These calculated values have been blurred a little, so none is exact

Compound	Space group	System	Theory	Remark	Result
monoclinic HfO2	P21/c	C on O's site next to Sr on Hf's site	approximate hybrid DFT (HSE06)	-	binding energy Eb ((C_O–Sr_Hf)⁻² formed from C_O⁰ + Sr_Hf⁻², isolated defects minus complex) 0.58 eV
Si	-	Pt_Si-Ga_Si complex	approximate hybrid DFT (HSE06)	-	binding energy Eb ((Ga_Si–Pt_Si)⁻¹ formed from Ga_Si⁻¹ + Pt_Si⁰, isolated defects minus complex) 0.48 eV
ordered Hf0.5Zr0.5O2	Pc, #7	Sc_Hf-Al_Hf complex, an ordered alloy	approximate hybrid DFT (HSE06)	-	binding energy Eb (n-type limit, EF = Ec, isolated defects minus complex) 0.07 eV
AsGa	-	V_Ga-N_As complex	approximate hybrid DFT (HSE06)	v_Ga can rearrange into a lower defect	binding energy Eb (neutral defects, isolated defects minus complex) 0 eV
beta-Ga2O3	C2/m, #12	Mg_Ga-F_O complex	approximate hybrid DFT (HSE06)	-	(+1/0) level's depth below the conduction band minimum 3.66 eV
alpha-quartz O2Si	-	N_O-B_Si complex	approximate hybrid DFT (HSE06)	-	binding energy Eb (EF = Ev + Eg/2, isolated defects minus complex) 0.41 eV
h-BN	P6_3/mmc, #194	H_i-O_N complex	approximate hybrid DFT (HSE06)	-	binding energy Eb ((O_N–H_i)⁰ formed from O_N⁺¹ + H_i⁻¹, isolated defects minus complex) 2.43 eV
O4SiZr	I4_1/amd, #141	migration of the Li interstitial, zircon-type, q = +1	approximate DFT (r2SCAN)	-	energy barrier for migration along [0 0 1] 0.25 eV
4H-CSi	-	N_i-Ti_Si complex	approximate hybrid DFT (HSE06)	Ti_Si–N_i can rearrange into a lower defect; N_i can rearrange into a lower defect	binding energy Eb ((Ti_Si–N_i)⁰ formed from Ti_Si⁰ + N_i⁰, isolated defects minus complex) 1.37 eV
hexagonal La2O3	-	Y_La-Hf_La complex	approximate hybrid DFT (HSE06)	-	binding energy Eb (EF = Ev + Eg/2, isolated defects minus complex) 0.39 eV
GaN	-	Cd_Ga-C_Ga complex	approximate hybrid DFT (HSE06)	-	binding energy Eb ((C_Ga–Cd_Ga)⁺¹ formed from C_Ga⁺¹ + Cd_Ga⁰, isolated defects minus complex) 1.4 eV
SZn	F-43m, #216	migration of the O interstitial, zinc-blende, q = -2	approximate hybrid DFT (HSE06)	-	migration barrier in all three dimensions 1.66 eV
AlN	-	Zr_Al-Mg_Al complex	approximate hybrid DFT (HSE06)	-	(+1/0) level relative to the valence band maximum 0.43 eV
MgO	-	migration of the Cu interstitial, q = +1	approximate DFT (r2SCAN)	-	migration barrier in all three dimensions 0.27 eV
α-Al2O3	R-3c	C on Al's site next to Y on Al's site	approximate hybrid DFT (HSE06)	C_Al–Y_Al(-3) can rearrange into a lower defect; C_Al–Y_Al(-3) is lower with its parts further apart; C_Al–Y_Al(-3) has rearranged away from the named sites	(-1/-3) level's depth below the conduction band minimum 1.27 eV
β-N4Si3	-	V_Si-P_Si complex	approximate hybrid DFT (HSE06)	the host may rearrange around P_Si–v_Si(-2); P_Si–v_Si can rearrange into a lower defect	(-2/-3) level relative to the valence band maximum 2.49 eV